Surrogate-model predictions

Formula & Functional & Remark & Interface separation energy [J/m^2] \\
\hline
I4/mmm Mn$_2$Au (110) on P4$_2$/mnm MgF$_2$ (101) & estimated r2SCAN+rVV10 & this method failed a lab check: work of separation & 0.5 \\